Formula & Space group & Method & Static dielectric constant \\
\hline
monoclinic NaGaTeO5 & C2/c & ML-r2SCANh & 9.7 \\